These calculated values have been blurred a little, so none is exact.

Applied to the Al-Al pair (Al$_{Zn}$–Al$_{Zn}$) in sphalerite (ZnS), approximate HSE06 gives the binding energy (isolated defects minus complex) for neutral defects as 0.7 eV.
For a system consisting of hexagonal MoS$_{2}$(0001) with a trigonal GeO$_{2}$(10$\bar{1}$0) overlayer, the approximate r2SCAN+rVV10 with HSE06 band edges valence band offset of GeO$_{2}$ with respect to MoS$_{2}$ is -2.5 eV.
For interstitial P (P$_{i}$) diffusion in zircon-type HfSiO$_{4}$ (-1 charge state), the upper limit on E$_{mig}$ for 3D diffusion at the approximate r2SCAN level of theory is about 1.4 eV.
Evaluating the conduction band offset of GaP with respect to K$_{2}$S for K$_{2}$S(110) with a GaP(110) overlayer with approximate r2SCAN+rVV10 with HSE06 band edges gives 0.70 eV.
Our approximate HSE06 + SOC estimate of the conduction band offset of AlAs$_{0.75}$Sb$_{0.25}$ with respect to GaAs$_{0.625}$Sb$_{0.375}$ for GaAs$_{1-x}$Sb$_{x}$ (x = 0.375)/AlAs$_{1-x}$Sb$_{x}$ (x = 0.25) on a (001) InP substrate is about 0.37 eV.
Next is HfSSe on arsenene, where approximate r2SCAN+rVV10 with HSE06 band edges puts the conduction band offset of HfSSe with respect to arsenene at -1.11 eV.
Next is interstitial Ar (Ar$_{i}$) diffusion in bulk 2H-MoS$_{2}$ (neutral) (remark: r2SCAN's barrier changed by -0.35 eV from the smaller supercell to the larger, so it may not be converged in the cell's size), where approximate HSE06 puts the E$_{m}$ in the (0 0 1) plane at 1.57 eV.
What does approximate HSE06 + SOC give for the valence band offset of InAs$_{0.625}$P$_{0.375}$ with respect to InP of InAs$_{1-x}$P$_{x}$ (x = 0.375)/InP on a (110) InP substrate? about 0.4 eV.
Note on Al migration by the vacancy mechanism in HfO2 (P21/c, monoclinic, on Hf's site, paired with a vacancy of Hf, charge -5) (remark: The guest and the vacancy have formal charges of one sign, so they may repel, and be kept together only by the definition): energy at the top of the highest solute-atom jump with approximate r2SCAN is 1.47 eV.
The table lists the approximate HSE06 binding energy (isolated defects minus complex) for Ca$_{Hf}$[2-] + Zr$_{Hf}$[0] ⇌ (Ca$_{Hf}$–Zr$_{Hf}$)[2-] for Ca on Hf's site next to Zr on Hf's site in monoclinic HfO2 (P21/c) as 0.52 eV.
For a system consisting of BeSiN$_{2}$(010) with a ferroelectric orthorhombic ZrO$_{2}$(110) overlayer, the approximate r2SCAN+rVV10 with HSE06 band edges conduction band offset of ZrO$_{2}$ with respect to BeSiN$_{2}$ is -2.74 eV.
For a substitutional Fe impurity (Ga or In site) at the In$_{0.5}$Ga$_{0.5}$P/GaAs(001) interface (1.56×10¹⁴ atoms/cm²), the energy of segregation to the interface from within In$_{0.5}$Ga$_{0.5}$P at the approximate r2SCAN level of theory is 0.0 eV.
The approximate HSE06 number for the energy at the top of the highest solute-atom jump of Al migration by the vacancy mechanism in Sc2O3 (Ia-3, bixbyite, on Sc's site, paired with a vacancy of Sc, charge -3) is 1.97 eV.
Our approximate r2SCAN estimate of the (2+/+) CTL above the VBM for the As-F pair (As$_{Si}$–F$_{C}$) in 4H-SiC is 1.3 eV.
The entry for a substitutional B impurity (Al or Ga site) at the Al$_{0.25}$Ga$_{0.75}$As/GaAs(001) interface (0.78×10¹⁴ atoms/cm²) records the approximate r2SCAN band offset shift (Al$_{0.25}$Ga$_{0.75}$As − GaAs) as about 0.0 eV.
Checked the approximate r2SCAN (VASP, relaxed, cells: 2, spin orbit: False) change in electron Schottky barrier height for a-Ti$_{0.50}$Si$_{0.50}$/Si interface model 1 with Sb_Si in plane 2 (site 1, 4 Si in the first shell) and got about -0.22 eV.
For GaAs0.75Sb0.25/In0.5Al0.5As on GaAs0.625Sb0.375(110), the approximate HSE06 + SOC valence band offset of GaAs$_{0.75}$Sb$_{0.25}$ with respect to In$_{0.5}$Al$_{0.5}$As is 0.21 eV.
The (0/2-) CTL above the VBM for the Ti-O pair (Ti$_{Zr}$–O$_{i}$) in baddeleyite (ZrO$_{2}$), according to approximate HSE06, is about 2.74 eV.
